Estimated by a model fitted to DFT

According to estimated r2SCAN+rVV10, orthorhombic Ru2Si (010) deposited on cubic TiN (100) has an interface separation energy of 2.95 J m⁻².
According to estimated r2SCAN+rVV10, a film of Cu3Au (111) on V-ended cubic perovskite-structured SrVO3 (001) (remark: this method has passed no lab check, and failed one on pairs that react) has a work of interfacial separation per unit area of 1.19 J m⁻².
According to estimated r2SCAN+rVV10, cementite-type Cr3C (011) deposited on hexagonal Re (10-10) has an interface separation energy of 6.1 J m⁻².
At the estimated r2SCAN+rVV10 level, P6/mmm CoSn(0001) on Pmmn Ag3Sn(100) shows an interface separation energy of 2.26 J m⁻².
At the estimated r2SCAN+rVV10 level, Fm-3m Co2FeAl(110) on Pm-3m LaPd3(110) shows an interface separation energy of 3.7 J m⁻².
At the estimated r2SCAN+rVV10 level, monoclinic CuAl (11-2) deposited on face-centered cubic Ni (110) shows an interface separation energy of 4.15 J m⁻².
According to estimated r2SCAN+rVV10, cubic AlP (110) deposited on orthorhombic Ca3SiO (100) has an interface separation energy of 1.17 J m⁻².
At the estimated r2SCAN+rVV10 level, orthorhombic BiF3 (101) deposited on orthorhombic V2MoO8 (010) shows an interface separation energy of 0.54 J m⁻².
At the estimated r2SCAN+rVV10 level, cubic LiI (110) deposited on β-KBiS2 (10-14) shows an interface separation energy of 0.33 J m⁻².
According to estimated r2SCAN+rVV10, P63/mmc La(0001) on P63/mmc Ti2GaC(0001) has an interface separation energy of 2.8 J m⁻².
At the estimated r2SCAN+rVV10 level, Pm-3m LaZn(110) on P63/mmc ZrNi3(0001) shows an interface separation energy of 2.95 J m⁻².
According to estimated r2SCAN+rVV10, rhombohedral Ni3Se2 (10-11) deposited on α-Al (100) has an interface separation energy of 1.56 J m⁻².
According to estimated r2SCAN+rVV10, orthorhombic NiSi (001) deposited on rhombohedral RbTbSe2 (10-11) (remark: this method failed a lab check: work of separation) has an interface separation energy of 0.74 J m⁻².
At the estimated r2SCAN+rVV10 level, a film of Fe (110) on molybdenum disilicide-structured WSi2 (110) (remark: this method has passed no lab check, and failed one on pairs that react) shows a work of interfacial separation per unit area of 4.62 J m⁻².
According to estimated r2SCAN+rVV10, I4/m Nb4N5(100) on P42/ncm AuI(001) (remark: this method failed a lab check: work of separation) has an interface separation energy of 0.94 J m⁻².
According to estimated r2SCAN+rVV10, face-centered cubic Ag (100) deposited on cubic Ag2O (100) (remark: this method failed a lab check: work of separation) has an interface separation energy of 2.03 J m⁻².
According to estimated r2SCAN+rVV10, CsCl-type TmTl (110) deposited on tetragonal ZnF2 (100) (remark: this method failed a lab check: work of separation) has an interface separation energy of 2.05 J m⁻².
At the estimated r2SCAN+rVV10 level, hexagonal NbSe2 (0001) deposited on orthorhombic Sr3As4 (010) (remark: this method failed a lab check: work of separation) shows an interface separation energy of 0.75 J m⁻².
At the estimated r2SCAN+rVV10 level, cubic Rb2SnCl6 (110) deposited on monoclinic Cu2SiS3 (010) shows an interface separation energy of 0.44 J m⁻².
At the estimated r2SCAN+rVV10 level, hexagonal Hf (10-10) deposited on hexagonal WC (10-11) shows an interface separation energy of 4.59 J m⁻².
According to estimated r2SCAN+rVV10, WC-type MoP (0001) deposited on tetragonal CuAl2 (101) has an interface separation energy of 4.06 J m⁻².
According to estimated r2SCAN+rVV10, tetragonal MoO2 (100) deposited on cubic Mo3Si (110) has an interface separation energy of 3.01 J m⁻².
According to estimated r2SCAN+rVV10, trigonal Ge2Sb2Te5 (0001) deposited on hexagonal Na3As (0001) has an interface separation energy of 0.48 J m⁻².
According to estimated r2SCAN+rVV10, Pnma Pt3Ge2(100) on R-3m SrSn2As2(0001) has an interface separation energy of 1.74 J m⁻².